# Output of a DFT surrogate for real and hypothetical materials (not simulated directly)

At the ML-DFT (r2SCAN) level, ZrTiAgAu (F-43m) shows a small-sphere absorption in water over the 700–1350 nm range of 6.68 μm²/μm³.